# Properties predicted by machine learning for materials that may not exist (not calculations)

| Formula | Symmetry | Method | Efficiency of an ideal solar cell 0.5 μm thick by direct absorption [%] |
|---|---|---|---|
| La3SeBr7 | P3m1 | ML-r2SCAN+rVV10 shifted to the HSE06 gap | 0.0 |
| OsNiF6 | P2_1/m, monoclinic | ML-r2SCAN shifted to the HSE06 gap | 3.4 |
| Al4NiSrO8 | R3m, rhombohedral | ML-r2SCAN+U shifted to the HSE06 gap | 0.0 |
| LiNa2PSeO3 | P3, trigonal | ML-r2SCAN shifted to the HSE06 gap | 0.0 |
| RbH2TaO4 | P2_1/m, monoclinic | ML-r2SCAN shifted to the HSE06 gap | 0.0 |
| KH2AsO3Se | Cm, monoclinic | ML-r2SCAN shifted to the HSE06 gap | 0.0 |
| MnCa5Si6O18 | P-1, triclinic | ML-r2SCAN+U shifted to the HSE06 gap | 0.1 |
| Ca2PoS | R-3m | ML-r2SCAN+rVV10 shifted to the HSE06 gap | 8.0 |
| Bi6Ti2HfSr16O13 | C222_1, orthorhombic | ML-r2SCAN shifted to the HSE06 gap | 25.9 |
| Y6Ba8TeS4O12 | Cmcm, orthorhombic | ML-r2SCAN+rVV10 shifted to the HSE06 gap | 2.1 |
| BaSeSiS4 | P21/m | ML-r2SCAN+rVV10 shifted to the HSE06 gap | 3.4 |
| PtZnBa3O6 | C2, monoclinic | ML-r2SCAN shifted to the HSE06 gap | 0.0 |
| Co2P3O8 | C2/m | ML-r2SCAN+U shifted to the HSE06 gap | 0.1 |
| Cd3Zn6Mg6Se5S10 | Cmc2_1, orthorhombic | ML-r2SCAN+rVV10 shifted to the HSE06 gap | 4.1 |
| O18H14S | C2/c, monoclinic | ML-r2SCAN+rVV10 shifted to the HSE06 gap | 0.0 |
| BiGa3(AcO3)4 | P1 | ML-r2SCAN shifted to the HSE06 gap | 0.0 |
| TiPt2O6 | Pbcn, orthorhombic | ML-r2SCAN shifted to the HSE06 gap | 9.5 |
| Cu5CrK2S4Cl2O15 | P2_1/c, monoclinic | ML-r2SCAN shifted to the HSE06 gap | 1.1 |
| C14H14MnN10 | P2_1/c, monoclinic | ML-r2SCAN+rVV10 shifted to the HSE06 gap | 5.7 |
| Sr2MgF8 | C2/m | ML-r2SCAN shifted to the HSE06 gap | 4.3 |
| LiBe4H4(BH4)5 | I-4 | ML-r2SCAN shifted to the HSE06 gap + SOC | 0.0 |
| Ag2Ba15Ge7Se30 | Pbca, orthorhombic | ML-r2SCAN+rVV10 shifted to the HSE06 gap | 13.5 |
| RuCeCl6 | P31m, trigonal | ML-r2SCAN+rVV10 shifted to the HSE06 gap | 26.6 |
| BiYTl2S4 | P2/m, monoclinic | ML-r2SCAN shifted to the HSE06 gap + SOC | 13.6 |
| SnC10N2H10Cl4 | C2/m, monoclinic | ML-r2SCAN+rVV10 shifted to the HSE06 gap | 1.0 |
| IrGeI6 | P31m, trigonal | ML-r2SCAN+rVV10 shifted to the HSE06 gap | 27.3 |
| MgYKBr6 | P-31c, trigonal | ML-r2SCAN+rVV10 shifted to the HSE06 gap | 0.0 |
| ordered SnTe0.5Se0.5 | Pmc2_1, orthorhombic | ML-r2SCAN+rVV10 shifted to the HSE06 gap | 13.2 |
| Ag3Sr2TaS6 | C2/m | ML-r2SCAN shifted to the HSE06 gap | 24.0 |
| Hf2CaSrN4 | P4mm, tetragonal | ML-r2SCAN shifted to the HSE06 gap | 16.4 |
| AlBaCl5 | Pna2_1, orthorhombic | ML-r2SCAN shifted to the HSE06 gap | 0.0 |
| HgSr2As2 | Cmc2_1, orthorhombic | ML-r2SCAN+rVV10 shifted to the HSE06 gap | 21.8 |